These calculated values have been blurred a little, so none is exact.

Evaluating the binding energy (positive if they attract) (Al_Ga(0) + Sn_Ga(+1) → Al_Ga–Sn_Ga(+1)) for Al on Ga's site next to Sn on Ga's site in wurtzite GaN (P63mc) with approximate r2SCAN gives 0.31 eV.
With the approximate HSE06 functional, the binding energy (positive if they attract) (Fermi level at the valence band's top) for a complex of fluorine substituting for oxygen and the oxygen vacancy in rhombohedral perovskite LaAlO3 works out to -0.29 eV.
In this work, the binding energy (positive if they attract) (Ca_Ga(-1) + v_Ga(0) → Ca_Ga–v_Ga(-1)) for Ca on Ga's site next to a vacancy of Ga in wurtzite GaN (P63mc) (remark: the host may rearrange around Ca_Ga–v_Ga(-1); Ca_Ga–v_Ga can rearrange into a lower defect) at the approximate HSE06 level is 1.03 eV.
The approximate r2SCAN result for the binding energy (positive if they attract) (v_Be(-2) + v_O(+2) → v_Be–v_O(0)) of a complex of the beryllium vacancy and the oxygen vacancy in alpha-BeO is about 3.88 eV.
The approximate HSE06 functional places the binding energy (positive if they attract) (O_C(0) + S_C(+2) → O_C–S_C(+2)) for a complex of oxygen substituting for carbon and sulfur substituting for carbon in 4H-SiC (P6_3mc) at 0.9 eV.
We report the approximate HSE06 binding energy (positive if they attract) (Fermi level at mid-gap) for a complex of nitrogen substituting for selenium and interstitial hydrogen in 2H-WSe2 as about 2.13 eV.
The approximate HSE06 data give the binding energy (positive if they attract) (Fermi level at the conduction band's bottom) for a complex of gallium substituting for silicon and gallium substituting for silicon in 4H-SiC as -0.48 eV.
For the binding energy (positive if they attract) (P_Se(0) + v_W(0) → P_Se–v_W(0)) for a complex of phosphorus substituting for selenium and the tungsten vacancy in 2H-WSe2 (P6_3/mmc) (remark: P_Se–v_W(0) can rearrange into a lower defect; P_Se–v_W can rearrange into a lower defect), the approximate r2SCAN value is about 0.4 eV.
The approximate PBE0 binding energy (positive if they attract) (Ge_Al(+1) + Zn_Al(0) → Ge_Al–Zn_Al(+1)) for Ge on Al's site next to Zn on Al's site in wurtzite AlN (P63mc) is about -0.13 eV.
Evaluating the binding energy (positive if they attract) (N_O(+5) + Y_Ti(-1) → N_O–Y_Ti(+4)) for a complex of nitrogen substituting for oxygen and yttrium substituting for titanium in anatase TiO2 (I4_1/amd) (remark: N_O–Y_Ti(+4) has rearranged away from the named sites; N_O–Y_Ti(+4) may not be converged; the host may rearrange around N_O–Y_Ti(+4)) with approximate HSE06 gives 0.06 eV.
The binding energy (positive if they attract) (C_O(+4) + F_O(+1) → C_O–F_O(+5)) for C on O's site next to F on O's site in HfZrO4 (Pc, an ordered alloy) (remark: the host may rearrange around C_O–F_O(+5); the host may rearrange around C_O(+4)), according to approximate HSE06, is about -0.52 eV.
The approximate HSE06 number for the binding energy (positive if they attract) (Hf_Al(+1) + Sr_La(-1) → Hf_Al–Sr_La(0)) of a complex of hafnium substituting for aluminum and strontium substituting for lanthanum in rhombohedral LaAlO3 is about 0.0 eV.
In this work, the binding energy (positive if they attract) (Cl_Se(+1) + In_Zn(+1) → Cl_Se–In_Zn(+2)) for Cl on Se's site next to In on Zn's site in zinc-blende ZnSe (F-43m) at the approximate HSE06 level is about -0.38 eV.
According to approximate HSE06, the binding energy (positive if they attract) (Fermi level at the valence band's top) for a complex of silicon substituting for indium and the phosphorus vacancy in InP equals about -1.29 eV.
Approximate r2SCAN puts the binding energy (positive if they attract) (F_O(+1) + v_O(+2) → F_O–v_O(+3)) for a complex of fluorine substituting for oxygen and the oxygen vacancy in anatase (TiO2) at about 0.2 eV.
Modelling a complex of indium substituting for zinc and the zinc vacancy in ZnSe with approximate HSE06, one finds that the binding energy (positive if they attract) (Fermi level at the conduction band's bottom) is 0.98 eV.
